# Properties predicted by machine learning for materials that may not exist

## amorphous SiBBaOxNy (Si:B:Ba = 60:22:18, O:N = 89:11)
ML-r²SCAN+rVV10 results
remark: a learned potential made the glass
E-modulus: 56 GPa